Ta3S4 in P3m1, no. 156 / ML-r²SCAN+rVV10 / N(EF) 0.384 per eV per atom